# Neural-network predictions for possibly hypothetical materials

Q: What does ML-r2SCAN give for MgSc4Al16Ni (space group P4/mmm)?
A: The plasma energy is 4.5 eV.

Q: What does ML-HSE06 give for ordered Cs0.5Rb0.5Te (space group Fddd)?
A: The predicted band gap is 1.6 eV.

Q: What does ML-r2SCAN give for DyFe6Sn6 (space group Cmcm)?
A: The electrical resistivity at 300 K is 83 micro-ohm cm.

Q: What does ML-PBEsol give for SmFe3Al9 (space group Cmcm)?
A: The electrical resistivity at 300 K is 56 micro-ohm cm.

Task: estimate the ML-HSE06 + SOC result for the InSb–Al0.6875Ga0.3125As0.75Sb0.25 heterointerface, strained to GaAs (001) (remark: this method failed a lab check).
Answer: conduction band lineup (Al0.6875Ga0.3125As0.75Sb0.25 measured from InSb) 0.6 eV

Q: What does ML-r2SCAN give for amorphous Ta85Ca15 oxide (remark: a learned potential made the glass)?
A: The static dielectric constant is 18.

Q: What does ML-r2SCAN give for K2Mn3Al15GePt2 (space group Immm)?
A: The elastic shear modulus is 37 GPa.

Task: estimate the ML-r²SCAN+U result for ZnMn2(PO4)2F2 (space group P-1).
Answer: effective mass (holes) 6 m_e

Q: What does ML-r2SCAN give for HfMgTaAlGe (space group P1)?
A: The elastic shear modulus is 77 GPa.

Task: estimate the ML-r2SCAN result for K5AlSiS2 (space group P-6).
Answer: predicted band gap 0.3 eV

Task: estimate the ML-r²SCAN+rVV10 with HSE06 band edges result for Mg (0001) deposited on Al2TiO5 (011) (remark: this method failed a lab check).
Answer: Schottky barrier to the conduction band 0.4 eV

Q: What does ML-r2SCAN give for Ta12Zn3Cu4Mo4 (space group P4mm)?
A: The bulk modulus B0 is 193 GPa.

Q: What does ML-HSE06 + SOC give for the In0.25Ga0.75As0.4375P0.5625–AlGaAs (Al fraction 0.1875) heterointerface, strained to GaAs (001) (remark: this method failed a lab check)?
A: The conduction band lineup (Al0.1875Ga0.8125As measured from In0.25Ga0.75As0.4375P0.5625) is 0.0 eV.

Task: estimate the ML-r²SCAN+rVV10 result for TlSbAsO6 (space group P312).
Answer: elastic shear modulus 45 GPa

Q: What does ML-r²SCAN+rVV10 give for non-crystalline Si23.9Ba13.7Sr1.6O56.6N4.3 (remark: a learned potential made the glass)?
A: The volumetric mass density is 3.9 g/cm3.

Task: estimate the ML-RPBE result for the (105) surface of La2MnGa10 (space group I4/mmm).
Answer: RPBE Ead(CO) -0.7 eV

Task: estimate the ML-r²SCAN+rVV10 result for TeOs2 in bilayer form (remark: this method failed a lab check).
Answer: interlayer separation energy 0.45 J/m²

Q: What does ML-r²SCAN+rVV10 with HSE06 band edges give for the Cs2ZrCl6 (110)/Si (100) interface?
A: The valence band lineup (Cs2ZrCl6 measured from Si) is -3.6 eV.

Task: estimate the ML-r²SCAN+rVV10 with HSE06 band edges result for a Ni_Mg center in ordered Mg0.75Hg0.25Se (space group P-43m) (optimal growth conditions for forming the defect) (remark: further charges may be stable).
Answer: formation energy ΔEf with the Fermi level at the center of the bandgap 0.7 eV

Q: What does ML-r2SCAN give for NiNbAl2 (space group I4/mmm)?
A: The bulk modulus B0 is 160 GPa.

Task: estimate the ML-r2SCAN result for HfZr2Ni2AuPd3 (space group Amm2).
Answer: predicted band gap 0.0 eV

Q: What does ML-r2SCAN give for VZnC(001) surface (space group C2/m)?
A: The electron work function is 4.2 eV.

Q: What does ML-r2SCAN give for a V_N× center in ZnSn17N18 (space group P4/mmm) (nitrogen-rich environment)?
A: The formation enthalpy is -0.3 eV.

Task: estimate the ML-r2SCAN result for TlBa2(OH)7 (space group C2/c).
Answer: εs 11

Task: estimate the ML-r2SCAN result for BaAu2GeS4 (space group Pban) (T/K = 300).
Answer: κL (isotopically pure) 1.2 W/m-K

Task: estimate the ML-HSE06 + SOC result for the In0.1875Al0.6875Ga0.125P–InGaP (In fraction 0.9375) heterointerface, strained to GaAs0.75P0.25 (110) (remark: this method failed a lab check).
Answer: conduction band lineup (In0.9375Ga0.0625P measured from In0.1875Al0.6875Ga0.125P) -0.2 eV

Q: What does ML-r2SCAN give for Ca5Au2 on β-Ga2O3(100)?
A: The interfacial energy γ is -3.7 J/m².

Q: What does ML-r²SCAN+rVV10 with HSE06 band edges give for Y3Ge4 (001) deposited on ZnP2 (001) (remark: this method failed a lab check)?
A: The Schottky barrier to the conduction band is 0.8 eV.

Task: estimate the ML-r2SCAN result for Fe3Zn2Al (space group P-3m1).
Answer: plasma energy 4.7 eV

Task: estimate the ML-r2SCAN result for Ba4Y2ZrTiO12 (space group Pc).
Answer: mean linear CTE at 300 K 9 10⁻⁶/K

Task: estimate the ML-HSE06 + SOC result for the In0.4375Ga0.5625As0.6875Sb0.3125–In0.5Ga0.5As0.5Sb0.5 heterointerface, strained to InP (110) (remark: this method failed a lab check).
Answer: conduction band lineup (In0.5Ga0.5As0.5Sb0.5 measured from In0.4375Ga0.5625As0.6875Sb0.3125) 0.2 eV

Q: What does ML-r2SCAN give for ScAlSe3 (space group Cc)?
A: The direction-averaged phonon thermal conductivity of the isotopically pure crystal at 300 K from the Boltzmann transport equation with r2SCAN is 2.7 W/m-K.